Surrogate-model predictions

Rh(001) on LiTaO3(11−20) (lithium niobate structure) by ML-r2SCAN+rVV10 (remark: this method failed a lab check: a work of adhesion's change between two substrates) -> work of separation 1.66 J/m2